Estimated by a model fitted to DFT

[estimated r2SCAN+rVV10] I4/mmm NbPd3(001) on P4/mmm MnAl(201): ideal work of separation = 4.02 J m⁻²
[estimated r2SCAN+rVV10] Pd(001) on In2O3(0001) (corundum structure) (remark: this method failed a lab check: a work of adhesion's change between two substrates): ideal work of separation = 1.6 J m⁻²
[estimated r2SCAN+rVV10] Cu2CdGeSe4(001) [I-42m]/MgMoN2(10-12) [P63/mmc] interface: ideal work of separation = 0.57 J m⁻²
[estimated r2SCAN+rVV10] Co2B(101) [I4/mcm]/Ca3SiO(100) [Pnma] interface (remark: this method failed a lab check: work of separation): ideal work of separation = 1.86 J m⁻²
[estimated r2SCAN+rVV10] interface between Be(0001) and LaB6(111) (calcium hexaboride type) (remark: this method has passed no lab check, and failed one on pairs that react): ideal work of separation = 2.16 J m⁻²
[estimated r2SCAN+rVV10] Ir(111) [Fm-3m]/B6As(0001) [R-3m] interface (remark: this method failed a lab check: work of separation): ideal work of separation = 3.98 J m⁻²
[estimated r2SCAN+rVV10] Cu(100) [Fm-3m]/IrGe(001) [Pnma] interface: ideal work of separation = 2.78 J m⁻²
[estimated r2SCAN+rVV10] Ca4Bi2O(001) [I4/mmm]/HgCdO2(100) [C2/m] interface: ideal work of separation = 1.15 J m⁻²
[estimated r2SCAN+rVV10] ZrSi(001) [Cmcm]/Ca2Si(001) [Pnma] interface (remark: this method failed a lab check: work of separation): ideal work of separation = 1.39 J m⁻²
[estimated r2SCAN+rVV10] TbZn(100) [Pm-3m]/Zr3Si(100) [P42/n] interface: ideal work of separation = 2.95 J m⁻²
[estimated r2SCAN+rVV10] TaSi2(0001) [P6422]/Cu3Sn(100) [Pmmn] interface: ideal work of separation = 2.93 J m⁻²
[estimated r2SCAN+rVV10] MgSiN2(100) [Pna21]/CsO(011) [Immm] interface: ideal work of separation = 0.63 J m⁻²